Surrogate-model predictions

Crystal & Functional & Remark & Work of separation [J/m²] \\
\hline
F-43m TiNiSn(110)/R-3m LaSb5O12(10-14) interface & ML-estimated r2SCAN+rVV10 & - & 2.69 \\
α-MoB-type WB(112)/Ru(0001) interface & ML-estimated r2SCAN+rVV10 & this method has passed no lab check, and failed one on pairs that react & 4.77 \\
P-6m2 NbN(10-11)/Pmn2_1 AgCu2PS4(010) interface & ML-estimated r2SCAN+rVV10 & this method failed a lab check: work of separation & 2.43 \\
Fd-3m LiZn(100)/I4/mcm Zr2Ni(101) interface & ML-estimated r2SCAN+rVV10 & - & 2.24 \\
B-ended rhenium diboride-type ReB2(0001)/W(110) interface & ML-estimated r2SCAN+rVV10 & this method has passed no lab check, and failed one on pairs that react & 4.92 \\
MnP-type NiGe(210)/Ag(001) interface & ML-estimated r2SCAN+rVV10 & this method has passed no lab check, and failed one on pairs that react & 1.88 \\
Fm-3m NaBr(110)/Fm-3m SrS(100) interface & ML-estimated r2SCAN+rVV10 & - & 0.4 \\
Pm-3m NiAl(110)/I4/mcm Co2B(101) interface & ML-estimated r2SCAN+rVV10 & - & 4.08 \\
P4/mmm Ba2Nb5O9(001) on Pm-3m KZnF3(110) & ML-estimated r2SCAN+rVV10 & this method failed a lab check: work of separation & 1.03 \\
P-62m Pt2Ge(10-10)/Im-3m Li(110) interface & ML-estimated r2SCAN+rVV10 & - & 2.7 \\
Pnnm PtGe2(101) on P4/nmm BaHCl(001) & ML-estimated r2SCAN+rVV10 & this method failed a lab check: work of separation & 0.58 \\
I-42d CuInSe2(110)/R-3m SrCN2(01-12) interface & ML-estimated r2SCAN+rVV10 & - & 0.79 \\
Pm-3m NiAl(110)/P4_2/mnm Bi2MgO6(110) interface & ML-estimated r2SCAN+rVV10 & this method failed a lab check: work of separation & 5.68 \\
P6_3/mmc Hf(0001)/C2/m Sr2Ru3O10(10-1) interface & ML-estimated r2SCAN+rVV10 & - & 7.6 \\
Fm-3m VH2(110)/Pm-3m Ni3Ge(110) interface & ML-estimated r2SCAN+rVV10 & - & 3.6 \\
Pm-3m ScPt(111)/Fm-3m Pd(111) interface & ML-estimated r2SCAN+rVV10 & - & 3.76 \\
Pm-3m YbHg(111)/Fm-3m Au(111) interface & ML-estimated r2SCAN+rVV10 & - & 2.27 \\
Pnma FeB(001)/Fm-3m Cu(110) interface & ML-estimated r2SCAN+rVV10 & - & 2.91 \\
Pnnm CuSe2(010)/P-3m1 TiS2(0001) interface & ML-estimated r2SCAN+rVV10 & this method failed a lab check: work of separation & 0.32 \\
P4_132 Nb3Al2C(100)/Fm-3m TaN(100) interface & ML-estimated r2SCAN+rVV10 & - & 3.82 \\
SnO2-ended cubic perovskite-type BaSnO3(001)/Bi(0001) interface & ML-estimated r2SCAN+rVV10 & this method failed a lab check: a work of adhesion's change between two substrates & 0.7 \\
rock salt-type ZrN(001)/Zn(0001) interface & ML-estimated r2SCAN+rVV10 & this method has passed no lab check, and failed one on pairs that react & 1.7 \\
Fd-3m Ti2C(100)/P4/nmm PaAs2(001) interface & ML-estimated r2SCAN+rVV10 & - & 2.09 \\
Pm-3m Ti3AlC(111)/Pm-3m LaPb3(100) interface & ML-estimated r2SCAN+rVV10 & - & 2.34 \\
P-6m2 WC(10-11)/P6_3/mmc SrAgP(10-12) interface & ML-estimated r2SCAN+rVV10 & this method failed a lab check: work of separation & 2.12 \\
Cmcm NbB(010) on Pm-3m YMg(100) & ML-estimated r2SCAN+rVV10 & - & 2.79 \\
Fm-3m TbTe(100)/Pnnm RuSb2(010) interface & ML-estimated r2SCAN+rVV10 & this method failed a lab check: work of separation & 1.21 \\
I4/mcm Zr2Si(101)/Cmcm TiSi2(010) interface & ML-estimated r2SCAN+rVV10 & - & 3.34 \\
Cmcm TaB(111)/Cmcm YGe(111) interface & ML-estimated r2SCAN+rVV10 & - & 3.37 \\
Fe2P-type Pd2Si(11−21)/Li(110) interface & ML-estimated r2SCAN+rVV10 & this method has passed no lab check, and failed one on pairs that react & 2.29 \\
P4/mbm YB4(100)/P6_322 Ni3N(11-21) interface & ML-estimated r2SCAN+rVV10 & - & 2.94 \\
Fm-3m YSb(100)/I-42d CuGaS2(110) interface & ML-estimated r2SCAN+rVV10 & this method failed a lab check: work of separation & 0.71 \\